Estimates, from a fitted model

For each compound: ML-estimated formation enthalpy [eV per atom]; ML-estimated bulk modulus [GPa]; ML-estimated total thermal conductivity [W/m·K]; ML-estimated melting point [K]
TiBeHg2O5: -2.0 110 1.81 1171
SrAl1.6Cu0.4: -0.31 49 21.4 1146
HfTeO4: -2.5 76 2.14 1535
CsAlH4: -0.31 9 2.22 519
MgH8F2O4: -1.6 33 2.50 542
Gd2Tc2O7: -2.7 180 3.23 2065
Cr8O: -0.27 190 9.5 1854
Mn5Ge: -0.12 100 7.5 1341
Ga2S2Se: -1.0 42 2.41 1335
Sr9Sn3N2: -0.74 39 0.88 1439
Nb6N5: -1.1 280 27.6 2530
Mg2O3: -2.5 150 15.0 1931
Li9In2As5: -0.70 39 3.37 1285
In2Ge2PtO9: -1.7 180 4.80 1565
YOs5: -0.03 280 14.7 2722
SrCoSiO4F: -2.8 110 2.68 1578
S0.1BiSe0.9I: -0.36 23 0.59 809
GdCo0.9Fe0.1O2.968: -2.6 180 4.60 1969
Os0.02Ru0.98O1.97: -1.1 280 30.7 1747
Ca15Al4 (space group I-43d): -0.19 27 1.58 987
SnH4Mo2O10: -1.6 35 1.92 764
AgH (space group Fm-3m): 0.19 57 4.10 708
YF2: -3.7 80 10.0 1478
CaZn3: -0.27 55 36.8 994